Task: estimate the ML-DFT (r2SCAN) result for NdPdLa in #189.
Answer: solar-weighted absorptance of an optically thick sample 40.5 %